formula	symmetry	functional	estimated rate of change of the minimum vertical gap with the natural logarithm of volume [eV]
La₂ScSbO₇	#74	ML-DFT-r2SCAN	-5.85